Machine-learning estimates, not calculations

estimated r²SCAN+rVV10 run on Ag₃Sn(001) covered by Fe(110) finished: work of separation = 2.7 J/m²
estimated r²SCAN+rVV10 run on Nb₃Au(110) covered by NiSb₂(010) finished: work of separation = 2.9 J/m²
estimated r²SCAN+rVV10 run on Fm-3m Pd(110) on Pm-3m CsAu(110) (remark: this method failed a lab check: work of separation) finished: work of separation = 1.6 J/m²
estimated r²SCAN+rVV10 run on Ta₂Si(101) covered by VB(010) finished: work of separation = 5.2 J/m²
estimated r²SCAN+rVV10 run on TaSi₂(101̄0) covered by TmIn₃(110) finished: work of separation = 2.8 J/m²
estimated r²SCAN+rVV10 run on Pa-3 PtAs2(100) on Fm-3m GeTe(100) finished: work of separation = 1.4 J/m²
estimated r²SCAN+rVV10 run on I4/mcm Ta2Si(101) on I4/mcm CoSn2(101) finished: work of separation = 3.2 J/m²
estimated r²SCAN+rVV10 run on Hf-terminated HfB₂(0001) (aluminium diboride type) covered by Bi(0001) (remark: this method has passed no lab check, and failed one on pairs that react) finished: work of separation = 1.7 J/m²
estimated r²SCAN+rVV10 run on Pm-3m VIr3(100) on C2/c Cu6Sn5(001) finished: work of separation = 4.1 J/m²
estimated r²SCAN+rVV10 run on Zr₂InN(0001) covered by ZrPtGe(001) finished: work of separation = 4.1 J/m²
estimated r²SCAN+rVV10 run on cubic CuI(110) covered by YPt₃(110) (remark: this method failed a lab check: work of separation) finished: work of separation = 1.7 J/m²
estimated r²SCAN+rVV10 run on GdAlO₃(110) covered by NiTe₂(0001) (remark: this method failed a lab check: work of separation) finished: work of separation = 0.4 J/m²
estimated r²SCAN+rVV10 run on CaZn₂As₂(101̄1) covered by SiTe₂(0001) (remark: this method failed a lab check: work of separation) finished: work of separation = 0.4 J/m²
estimated r²SCAN+rVV10 run on ZnO(112̄0) (wurtzite type) covered by CuZn(110) (remark: this method failed a lab check: a work of adhesion's change between two substrates) finished: work of separation = 1.3 J/m²
estimated r²SCAN+rVV10 run on ZrGe(001) covered by NdHg(110) finished: work of separation = 1.9 J/m²
estimated r²SCAN+rVV10 run on Al₅C₃N(0001) covered by Mg₂GeO₄(111) finished: work of separation = 1.8 J/m²
estimated r²SCAN+rVV10 run on Al(100) covered by LaRu₂(100) finished: work of separation = 3.7 J/m²
estimated r²SCAN+rVV10 run on Sr(111) on LaAlO3(10−14) (rhombohedral perovskite structure) (remark: this method failed a lab check: a work of adhesion's change between two substrates) finished: work of separation = 1 J/m²
estimated r²SCAN+rVV10 run on Zr₃Te(110) covered by Ru(101̄0) finished: work of separation = 5.2 J/m²
estimated r²SCAN+rVV10 run on MoB₂(101̄4) covered by ZrTe₃(001) finished: work of separation = 1.1 J/m²
estimated r²SCAN+rVV10 run on ScAuSn(110) covered by RbNdO₂(101̄4) finished: work of separation = 1 J/m²
estimated r²SCAN+rVV10 run on Na₂Se(111) covered by HoTl(111) (remark: this method failed a lab check: work of separation) finished: work of separation = 0.7 J/m²
estimated r²SCAN+rVV10 run on BaZrO₃(100) covered by YNi₂(111) (remark: this method failed a lab check: work of separation) finished: work of separation = 2.4 J/m²
estimated r²SCAN+rVV10 run on Pr₂O₂Te(103) covered by HfC(100) (remark: this method failed a lab check: work of separation) finished: work of separation = 1.2 J/m²
estimated r²SCAN+rVV10 run on Ta₅Ge₃(110) covered by MgCu₂(111) finished: work of separation = 3.5 J/m²
estimated r²SCAN+rVV10 run on AgTcO₄(101) covered by Sn(100) (remark: this method failed a lab check: work of separation) finished: work of separation = 0.8 J/m²
estimated r²SCAN+rVV10 run on YIr₂(111) covered by CoPt(101) finished: work of separation = 3.7 J/m²
estimated r²SCAN+rVV10 run on Cmcm ZrGe2(010) on Ibam Ti6Ge5(010) finished: work of separation = 2.8 J/m²
estimated r²SCAN+rVV10 run on Fm-3m SnTe(111) on R-3m KLuS2(10-14) finished: work of separation = 0.4 J/m²
estimated r²SCAN+rVV10 run on ScSe(100) covered by hexagonal Co(101̄0) finished: work of separation = 2.6 J/m²
estimated r²SCAN+rVV10 run on Pm-3m BaMoO3(110) on Cmcm Sr2Ta2O7(010) (remark: this method failed a lab check: work of separation) finished: work of separation = 1.1 J/m²
estimated r²SCAN+rVV10 run on P-6m2 MoP(10-10) on R-3m NaYS2(0001) (remark: this method failed a lab check: work of separation) finished: work of separation = 0.4 J/m²